Machine-learning estimates, not calculations

formula & functional & work per unit area to separate the interface into two free surfaces [J m⁻²] \\
\hline
cubic Rb$_2$PbCl$_6$(111) on trigonal CaCd$_2$Sb$_2$(0001) & surrogate r²SCAN+rVV10 & 0.69 \\